Ta$_{5}$Nb$_{2}$ (I4/mmm) | ML-r2SCAN | minimum unscreened ħω_p over polarizations: 7.40 eV